Surrogate-model predictions

Zr2Si(101) deposited on SrSe(100) / surrogate r2SCAN+rVV10 (remark: this method failed a lab check: work of separation) / work of separation: 1.2 J m-2
LuNiSb(110) deposited on NaBr(110) / surrogate r2SCAN+rVV10 / work of separation: 1 J m-2
OsP2(010) deposited on trigonal La2O3(0001) / surrogate r2SCAN+rVV10 / work of separation: 1.1 J m-2
Zn2SnO4(101) [spinel (111)] deposited on MgCl2(0001) / surrogate r2SCAN+rVV10 / work of separation: 0.4 J m-2
W2C(101) deposited on Ca(111) / surrogate r2SCAN+rVV10 / work of separation: 2.7 J m-2
ZrW2(110) deposited on ZnSiN2(010) / surrogate r2SCAN+rVV10 (remark: this method failed a lab check: work of separation) / work of separation: 3.1 J m-2
Pm-3m LuPd(110) on P212121 BaSiO3(001) / surrogate r2SCAN+rVV10 (remark: this method failed a lab check: work of separation) / work of separation: 1.5 J m-2
PdTe(10-11) deposited on Zr2N2S(0001) / surrogate r2SCAN+rVV10 (remark: this method failed a lab check: work of separation) / work of separation: 0.7 J m-2